Estimated by a model fitted to DFT

compound & functional & remark & work of separation [J/m²] \\
\hline
Ta$_{2}$Si(112) (CuAl2 structure)–Ag(001) interface & ML-predicted r2SCAN+rVV10 & this method has passed no lab check, and failed one on pairs that react & 2.64 \\
film of monoclinic MoO$_{2}$(10-1) on orthorhombic Au$_{2}$O$_{3}$(010) & ML-predicted r2SCAN+rVV10 & this method failed a lab check: work of separation & 1.7 \\
film of rhombohedral LiCoO2(10-14) on orthorhombic ScAlN2(100) [wurtzite (11-20)] & ML-predicted r2SCAN+rVV10 & - & 1.57 \\
Pm-3m ThRh3(100) on I-4 ZnGa2Te4(100) & ML-predicted r2SCAN+rVV10 & this method failed a lab check: work of separation & 2.75 \\
film of trigonal ZrTe$_{2}$(0001) on cubic InTe(110) & ML-predicted r2SCAN+rVV10 & - & 0.36 \\
film of cubic Rb$_{3}$AuO(110) on monoclinic Bi$_{2}$O$_{3}$(010) & ML-predicted r2SCAN+rVV10 & - & 0.79 \\
Pm-3m YPt3(110) on P4/mmm FePt(100) & ML-predicted r2SCAN+rVV10 & - & 4.07 \\
P6/mmm CoSn(0001) on Pmmn Cu3Al(100) & ML-predicted r2SCAN+rVV10 & - & 3.77 \\
film of InSe(0001) [P6$_{3}$/mmc] on rhombohedral NdAlO$_{3}$(10-11) & ML-predicted r2SCAN+rVV10 & - & 0.35 \\
VC(110) (rock salt structure)–Pt(111) interface & ML-predicted r2SCAN+rVV10 & this method has passed no lab check, and failed one on pairs that react & 4.73 \\
Ga-terminated Ti$_{2}$GaC(0001) (211 MAX structure)–Al(111) interface & ML-predicted r2SCAN+rVV10 & this method has passed no lab check, and failed one on pairs that react & 2.12 \\
Pm-3n Nb3Pt(100) on P63/m Nb3Te4(10-10) & ML-predicted r2SCAN+rVV10 & - & 2.33 \\
film of orthorhombic IrGe(011) on TiO$_{2}$(101) [I4$_{1}$/amd] & ML-predicted r2SCAN+rVV10 & this method failed a lab check: work of separation & 0.87 \\
F-43m ScNiBi(100) on F-43m GaSb(100) & ML-predicted r2SCAN+rVV10 & - & 1.85 \\
film of cubic ScRh$_{3}$(110) on orthorhombic ScGe(111) & ML-predicted r2SCAN+rVV10 & - & 3.83 \\
film of orthorhombic TiSi(210) on cubic Mo$_{3}$Ge(100) & ML-predicted r2SCAN+rVV10 & - & 4.07 \\
HfSi(210) (FeB structure)–Pt(111) interface & ML-predicted r2SCAN+rVV10 & this method has passed no lab check, and failed one on pairs that react & 4.78 \\
film of hexagonal Hf(10-11) on rhombohedral Ni$_{3}$S$_{2}$(10-11) & ML-predicted r2SCAN+rVV10 & - & 3.58 \\
film of cubic YRh$_{2}$(111) on trigonal Pr$_{2}$O$_{3}$(0001) & ML-predicted r2SCAN+rVV10 & this method failed a lab check: work of separation & 1.74 \\
P-6m2 TaN(10-11) on Fm-3m MgO(100) & ML-predicted r2SCAN+rVV10 & this method failed a lab check: work of separation & 1.01 \\
film of cubic Au(111) on orthorhombic SrCaGe(100) & ML-predicted r2SCAN+rVV10 & this method failed a lab check: work of separation & 1.75 \\
film of hexagonal TiB$_{2}$(10-12) on tetragonal TlInSe$_{2}$(100) & ML-predicted r2SCAN+rVV10 & this method failed a lab check: work of separation & 1.86 \\
LiAlO$_{2}$(100) (γ-LiAlO2 structure)–Ce(001) interface & ML-predicted r2SCAN+rVV10 & this method failed a lab check: a work of adhesion's change between two substrates & 0.66 \\
AgMg(110) on N-ended MoN(11−20) (δ-MoN structure) & ML-predicted r2SCAN+rVV10 & this method has passed no lab check, and failed one on pairs that react & 1.57 \\
film of cubic Be$_{2}$C(111) on hexagonal CdS(0001)A & ML-predicted r2SCAN+rVV10 & - & 0.6 \\
film of tetragonal TiGa$_{3}$(112) on orthorhombic InPO$_{4}$(010) & ML-predicted r2SCAN+rVV10 & this method failed a lab check: work of separation & 1.28 \\
film of SiO$_{2}$(101) [I-42d] on rhombohedral BaGeF$_{6}$(11-20) & ML-predicted r2SCAN+rVV10 & - & 1.05 \\
film of tetragonal AlInAs$_{2}$(112) [zincblende (110)] on orthorhombic BaMgF$_{4}$(010) & ML-predicted r2SCAN+rVV10 & - & 0.72 \\
film of orthorhombic BaMgF$_{4}$(010) on hexagonal CaIn$_{2}$P$_{2}$(10-10) & ML-predicted r2SCAN+rVV10 & - & 0.4 \\
P63/mcm Sc5Ge3(0001) on C2/m TaAs2(20-1) & ML-predicted r2SCAN+rVV10 & - & 2.55 \\
Ibam Ti6Ge5(010) on Pm-3m ScPt(110) & ML-predicted r2SCAN+rVV10 & - & 2.62 \\
Pm-3m TiRe(110) on P6/mmm AlB2(10-12) & ML-predicted r2SCAN+rVV10 & - & 4.61 \\